Estimated by a model fitted to DFT

compound; method; remark; result
Pt2Ge(10-10) covered by TiSi2(001) [Fddd]; ML-estimated r2SCAN+rVV10; -; separation work 3.6 J m⁻²
CoB(210) covered by HoMg(110); ML-estimated r2SCAN+rVV10; -; separation work 3.3 J m⁻²
InF3(0001) covered by hexagonal NbN(10-10); ML-estimated r2SCAN+rVV10; this method failed a lab check: work of separation; separation work 0.9 J m⁻²
Al3Sc(111) on a N-terminated Ta2N(−12−11) substrate; ML-estimated r2SCAN+rVV10; this method has passed no lab check, and failed one on pairs that react; ideal work of separation (W_sep) 3 J m⁻²